# Predictions of a model fitted to DFT for known or invented materials (not first-principles results)

Tl(0001) contact to monolayer BiOBr by ML-r²SCAN+rVV10 with HSE06 band edges (remark: this method failed a lab check) -> barrier height Φ_Bn -0.52 eV
BiMg2SScSe4 [Pmc21] by ML-r²SCAN+rVV10 -> E_form -1.36 eV atom⁻¹
Ca9Pd5 [P-31m] by ML-DFT-r2SCAN -> predicted E_gap 0.00 eV
In0.125Al0.875As0.6875Sb0.3125/GaAs1−xSbx (x = 0.6875), pseudomorphic on InP(001) by ML-HSE06 with spin–orbit coupling (remark: this method failed a lab check) -> conduction band step from In0.125Al0.875As0.6875Sb0.3125 to GaAs0.3125Sb0.6875 -0.27 eV
HfZr2GeO8 [P21], (012) surface by ML-r²SCAN+rVV10 -> surface formation energy 1.64 J m⁻²
MgCd3Se4 [P-43m], Cd on Mg's site, in the growth that favours it most by ML-r²SCAN+rVV10 with HSE06 band edges (remark: further charges may be stable) -> formation energy with the Fermi level at midgap -0.05 eV
In0.4375Al0.3125Ga0.25As/AlAs0.5Sb0.5 on InP(001) by ML-HSE06 with spin–orbit coupling (remark: this method failed a lab check) -> conduction band step from In0.4375Al0.3125Ga0.25As to AlAs0.5Sb0.5 0.57 eV
TaWO4 [Cmcm] by ML-r²SCAN+U -> bulk modulus 183 GPa